According to ML-r2SCAN+rVV10 with HSE06 band edges, a monoclinic SrSiO₃(111̄)/HfO₂(210) [Pca2₁] junction has a valence offset (film less substrate) of -0.9 eV.